Learned estimates of DFT results for known or invented materials

Compound & Space group & Functional & Width of the hyperbolic region [eV] \\
\hline
Pd5As2Ge2 & C2/m & ML-r2SCAN meta-GGA & 0.00 \\
Ga2Ti2O5Te2 & I4/mmm & ML-r²SCAN+rVV10 & 0.46 \\